Machine-learning estimates, not calculations

ML-HSE06 run on o-HfO2 [Pca21], nearest-neighbour configuration of P at a site normally held by Hf and Zr on the Hf sublattice (remark: shallow levels aren't counted) finished: transition level for -1/-3 relative to the VBM = 5.08 eV
surrogate HSE06 run on θ-Al2O3, first-neighbour pair formed by Hf at a site normally held by Al and Nb on the Al sublattice (remark: shallow levels aren't counted) finished: thermodynamic charge transition level (0/-1) from the valence band = 5.64 eV
ML-estimated HSE06 run on diamond, B_C-H_i pair (remark: shallow levels aren't counted) finished: ε(0/-1) above the valence band maximum = 3.82 eV
estimated HSE06 run on β-Si3N4, Re at a site normally held by Si and the Lu_Si substitutional defect on neighbouring sites (remark: shallow levels aren't counted) finished: position of the +1/0 level above the VBM = 1.56 eV